# A fitted model's guesses for real and hypothetical materials (not simulated directly)

Lu1 O4 Ru1 (P2$_{1}$/c) | ML-r2SCAN and HSE06 | static ε$_{r}$: 30.1
Ti3W2Si3 (P63/mcm), (10-11) surface | ML-DFT-r2SCAN | work function φ: 3.89 eV
melt-quenched amorphous Si–Se–S (17 at.% Si, 24 at.% Se and 59 at.% S) | ML-r2SCAN+D3 (remark: a learned potential made the glass) | estimated electronic band gap ignoring tail states: 2.31 eV
SrAgIrGe2 (P4/mmm) | ML-DFT-r2SCAN | formation energy: -0.41 eV per atom
Zn0.25Cd0.75Se/GaP0.25Sb0.75 on Zn0.25Cd0.75Se(001) | ML-HSE06+SOC (remark: this method failed a lab check) | valence-band edge of Zn$_{0.25}$Cd$_{0.75}$Se above that of GaP$_{0.25}$Sb$_{0.75}$: -1.32 eV
Ge7 Mn8 Nd4 Ni1 (I4/mmm) | ML-DFT-PBEsol | formation energy: -0.39 eV per atom
La1 Pt3 (R-3m), (0001)-oriented surface | ML-DFT-r2SCAN | work function φ: 2.89 eV
Al1 Ga3 N4 (Pm), C on the N site | ML-DFT-HSE06 (remark: further charges may be stable) | (0/−) level relative to the valence band maximum: 1.00 eV